At the ML-r2SCAN level, HfIr2Ag (P4/mmm) shows an estimated band gap with spin-orbit coupling of 0.00 eV. According to ML-r2SCAN+rVV10, AgBi3Se5 (C2/m, no. 12) has an estimated band gap with spin-orbit coupling of 0.11 eV.